{"formula": "CsBa2Nb3O10", "sg": "P4/mmm", "xc": "ML-DFT (r2SCAN)", "static dielectric constant κ": 107}
{"formula": "BNa3NbO5", "sg": "P-1", "xc": "ML-r2SCAN+U, with HSE06's ε∞", "static dielectric constant κ": 10.2}
{"formula": "DyBa2O4", "sg": "C2/c", "xc": "ML-r2SCAN and HSE06", "static dielectric constant κ": 19.8}
{"formula": "AlLiO8W2", "sg": "P-1", "xc": "ML-hybrid DFT (HSE06)", "static dielectric constant κ": 11.8}